HfMgSm2O6 (space group #14) was studied in ML-r²SCAN, where its m_h* equals 3.0 m0.
amorphous ZnO–In2O3–SnO2 (76.1 mol% ZnO, 8.7 mol% In2O3, 15.2 mol% SnO2) was studied in ML-r2SCAN+rVV10 (remark: a learned potential made the glass), where its volumetric mass density equals 6.1 g/cm³.
Within ML-r2SCAN with HSE06's shift, amorphous Al0.67Si0.33O0.37N0.86 (remark: a learned potential made the glass; this method failed a lab check) is found to have an estimated optical gap E_opt from Tauc extrapolation of 4.5 eV.
diamond(110) contacted by ZrIr3 was studied in ML-r2SCAN with HSE06 band edges (remark: this method failed a lab check), where its n-SBH equals 4.3 eV.
ThBa2O4 (space group #55) was studied in ML-r²SCAN, where its estimated bandgap energy equals 3.5 eV.
Within ML-r2SCAN+rVV10 with HSE06 band edges, monolayer TiS3 on TiN(100) (remark: this method failed a lab check) is found to have an n-SBH of 0.1 eV.
Within ML-r2SCAN+rVV10, amorphous La0.53Ta0.47O0.81N0.78 (remark: a learned potential made the glass) is found to have a formation energy per atom of -2.5 eV per atom.
Within ML-r²SCAN, AgPd4Ca (space group #216) is found to have an E_f of -0.4 eV per atom.
Within ML-HSE06, amorphous Ge21As4Se75 (at.%) (remark: a learned potential made the glass) is found to have an estimated bandgap without tail states of 2.4 eV.
a Be(0001) coating on YF3(001) was studied in ML-r2SCAN+rVV10 with HSE06 band edges, where its n-SBH equals 4.2 eV.
Within ML-r2SCAN+rVV10, amorphous (Al2O3)0.279(P2O5)0.271(BaO)0.45 (remark: a learned potential made the glass) is found to have a volumetric mass density of 3.7 g/cm³.
Within ML-r²SCAN, Al4GdLa(100) (space group #216) is found to have a work function of 3.1 eV.
Within ML-r²SCAN, Al in dilute solid solution in Sc (space group #229) is found to have an enthalpy of solution from the pure element of -1.0 eV.
Within ML-r²SCAN, NbRh3 on diamond(111) is found to have a γ_int of 3.7 J/m2.
Al5Si7 (space group #107) was studied in ML-r²SCAN, where its resistivity ρ at 300 K equals 16 micro-ohm cm.
Within an ML model of a learned potential, amorphous Ge32Sb14Se54 (at.%) is found to have a volumetric mass density of 4.8 g/cm³.